HfAl3 on diamond(001)
functional: ML-r2SCAN meta-GGA
interface energy per unit area: 3.70 J m-2

cubic LiNbTcBi in F-43m
functional: ML-r2SCAN+rVV10
remark: without LO-TO splitting
highest phonon wavenumber at q = 0 (without LO–TO splitting): 344 cm^-1

Hg0.3125Zn0.4375Cd0.25S/In0.125Al0.875P0.875Sb0.125 on Ge(110)
functional: ML-HSE06 with spin–orbit coupling
remark: this method failed a lab check
VBM of the first layer relative to the second layer: -0.78 eV

amorphous SiO2/HfO2 with an oxide layer of 75% Sc and 25% Rb
functional: ML-r2SCAN meta-GGA
remark: a learned potential made the glass; this method failed a lab check; the HfO2 is largely crystalline
ΔVT: -0.677 V

monoclinic C₁₅H₂₀Cl₂NRh in P2₁/m
functional: ML-HSE06 hybrid DFT
predicted band gap Eg: 3.80 eV

amorphous Hf33Si31Y19Zr17 oxide
functional: ML-r2SCAN with HSE06's shift
remark: a learned potential made the glass; this method failed a lab check
predicted optical band gap Eg from the Tauc plot: 5.62 eV

crystalline Ti₃Pt electrode on ZrO₂
functional: ML-r2SCAN meta-GGA
remark: a learned potential made the glass
work of separation W_sep without relaxation: 4.55 J m-2

orthorhombic Rb₂VO(As₂O₇) in P2₁2₁2₁, (011) face, from the bulk band edges
functional: ML-HSE06 hybrid DFT
ionization potential (IP): 6.70 eV

cubic Ti₃Au in Pm-3n
functional: ML-r2SCAN meta-GGA
plasma frequency: 2.88 eV

triclinic C₃AlH₉ in P-1
functional: ML-r2SCAN+rVV10
remark: without LO-TO splitting
highest phonon wavenumber at q = 0 (without LO–TO splitting): 3246 cm^-1

monoclinic BaRaIr₄S₈ in P2/m
functional: ML-r2SCAN meta-GGA
electronic contribution to the dielectric constant: 9.6

orthorhombic CdAu₂GeN₄ in Pna2₁, (110) face
functional: an ML model of the study of adsorption in HSE06+D4 (starting from r2SCAN's structures)
S adsorption energy (HSE06+D4): -0.60 eV